Surrogate-model predictions:

According to ML-DFT (r2SCAN), Na4Mg(CN2)3 [Im-3m] (remark: without LO-TO splitting) has a highest-frequency Γ mode without LO–TO splitting of 2116 cm⁻¹.